Estimated by a model fitted to DFT

estimated r2SCAN+rVV10 predicts that the Ta5B6(010)/KO(010) interface (remark: this method failed a lab check: work of separation) has a work of separation of 0.6 J/m². estimated r2SCAN+rVV10 predicts that the As(0001)/NbIr3(110) interface has a work of separation of 2.9 J/m². estimated r2SCAN+rVV10 predicts that the PaAs2(001)/YGe3(010) interface has a work of separation of 1.9 J/m². estimated r2SCAN+rVV10 gives the NiGe(101)/NdNbO4(22-1) interface (remark: this method failed a lab check: work of separation) a work of separation of 1.2 J/m². estimated r2SCAN+rVV10 gives P6/mmm ZrB2(0001) on Cmcm CaAg(001) a work of separation of 2.9 J/m². estimated r2SCAN+rVV10 predicts that the Pd16S7(110)/CoAl(110) interface has a work of separation of 3.1 J/m². estimated r2SCAN+rVV10 gives Ni(111) in contact with V2C(111) (ζ-Fe2N type) (remark: this method has passed no lab check, and failed one on pairs that react) a work of separation of 3.9 J/m². estimated r2SCAN+rVV10 predicts that the Cu(110)/CaAgAs(0001) interface (remark: this method failed a lab check: work of separation) has a work of separation of 1.2 J/m². estimated r2SCAN+rVV10 gives the RhSi(110)/Pt(110) interface a work of separation of 4.4 J/m². estimated r2SCAN+rVV10 predicts that Al(111) in contact with BeO(11−20) (wurtzite type) (remark: this method failed a lab check: a work of adhesion's change between two substrates) has a work of separation of 0.4 J/m². estimated r2SCAN+rVV10 predicts that the ScGe(001)/LaRh2(110) interface has a work of separation of 3.3 J/m². estimated r2SCAN+rVV10 gives the hexagonal C(0001)/CaCN2(01-12) interface (remark: this method failed a lab check: work of separation) a work of separation of 0.3 J/m². estimated r2SCAN+rVV10 gives P6/mmm CoSn(10-10) on P63/m Nb3S4(11-20) a work of separation of 1.5 J/m². estimated r2SCAN+rVV10 gives the LaTe(100)/TiGa3(112) interface a work of separation of 1.3 J/m². estimated r2SCAN+rVV10 gives P4/mmm Sr2Nb5O9(001) on Fm-3m Ni(111) a work of separation of 2 J/m². estimated r2SCAN+rVV10 predicts that the Cr3C(001)/CrO2(101) interface has a work of separation of 4.1 J/m². estimated r2SCAN+rVV10 predicts that the ZrTe2(0001)/PtSi(100) interface has a work of separation of 0.7 J/m². estimated r2SCAN+rVV10 predicts that Fm-3m ScB12(110) on Fm-3m CdF2(110) (remark: this method failed a lab check: work of separation) has a work of separation of 2.3 J/m². estimated r2SCAN+rVV10 gives Ni(001) in contact with Ta-terminated TaB2(0001) (aluminium diboride type) (remark: this method has passed no lab check, and failed one on pairs that react) a work of separation of 5.4 J/m². estimated r2SCAN+rVV10 predicts that Re(0001) in contact with Sn-terminated Ti2SnC(0001) (211 MAX type) (remark: this method has passed no lab check, and failed one on pairs that react) has a work of separation of 3.4 J/m². estimated r2SCAN+rVV10 gives the Au(111)/K3As(0001) interface (remark: this method failed a lab check: work of separation) a work of separation of 0.8 J/m². estimated r2SCAN+rVV10 predicts that Fm-3m La(111) on P63/mmc Ti3SiC2(10-12) has a work of separation of 2.7 J/m². estimated r2SCAN+rVV10 gives P63/mmc Ti2InN(0001) on P63/mmc NbSe2(0001) a work of separation of 3 J/m². estimated r2SCAN+rVV10 gives Fm-3m PrH2(110) on R-3m RbSmO2(10-14) (remark: this method failed a lab check: work of separation) a work of separation of 1 J/m². estimated r2SCAN+rVV10 predicts that La(001) on TiO2(100) (rutile structure) (remark: this method failed a lab check: a work of adhesion's change between two substrates) has a work of separation of 1.9 J/m². estimated r2SCAN+rVV10 gives the Fe3C(010)/Ru(10-11) interface a work of separation of 5.2 J/m². estimated r2SCAN+rVV10 gives Ag(001) in contact with W5Si3(101) (W5Si3 type) (remark: this method has passed no lab check, and failed one on pairs that react) a work of separation of 2.5 J/m². estimated r2SCAN+rVV10 predicts that the Ni3Se2(01-12)/NbRu(110) interface has a work of separation of 2.8 J/m². estimated r2SCAN+rVV10 predicts that P6/mmm TaB2(10-11) on Fm-3m GdSb(100) has a work of separation of 1.9 J/m². estimated r2SCAN+rVV10 predicts that the Pd20Te7(11-20)/NiSb(0001) interface has a work of separation of 3 J/m². estimated r2SCAN+rVV10 predicts that Pm-3m TiRe(111) on P63mc CuI(0001)B (remark: this method failed a lab check: work of separation) has a work of separation of 2 J/m². estimated r2SCAN+rVV10 gives P-6m2 MoC(11-20) on Pbam Bi2Al4O9(010) (remark: this method failed a lab check: work of separation) a work of separation of 1.2 J/m².